| formula | symmetry | theory | ε_∞ |
|---|---|---|---|
| MnGe2S6 | #5 | ML-HSE06 | 7.67 |
| Na6O5PBr | #216 | ML-r²SCAN | 2.45 |